Sr2MgPt4Ge3 [P-4m2, No. 115] was studied in ML-DFT (r2SCAN), where its wavelength of the dip in R(λ) equals 447 nm. K2Li2SrBi2 [R-3m, No. 166] was studied in ML-r2SCAN+rVV10 shifted to the HSE06 gap, where its direct-transition absorption onset at α = 10 × 10⁴ cm⁻¹ equals 2.03 eV.